ML estimates for known or invented materials (not simulated directly)

At the ML-r2SCAN shifted to the HSE06 gap level, Na2H2GeO4 (space group P-1, No. 2) shows a birefringence in the long-wavelength limit of 0.038.
At the ML-r2SCAN shifted to the HSE06 gap level, NaInMoO5 (space group C2/c) shows a birefringence in the long-wavelength limit of 0.049.
At the ML-r2SCAN+rVV10 shifted to the HSE06 gap level, Si5H11Ru10ClO4 (space group P1, No. 1) shows a birefringence in the long-wavelength limit of 0.44.
At the ML-r2SCAN+rVV10 shifted to the HSE06 gap level, S10H19Br2N3 (space group P2_1, No. 4) shows a birefringence in the long-wavelength limit of 0.159.
At the ML-r2SCAN+U shifted to the HSE06 gap level, SnMnAc2O6 (space group C2/m, No. 12) shows a birefringence in the long-wavelength limit of 0.031.
At the ML-r2SCAN shifted to the HSE06 gap level, ScNi3O6 (space group R-3, No. 148) shows a birefringence in the long-wavelength limit of 0.180.
According to ML-r2SCAN+rVV10 shifted to the HSE06 gap, RuOF2 (space group Immm, No. 71) has a birefringence in the long-wavelength limit of 2.01.
At the ML-r2SCAN+rVV10 shifted to the HSE06 gap level, PaLi2Cs2Te4 (space group C2/m, No. 12) shows a birefringence in the long-wavelength limit of 0.086.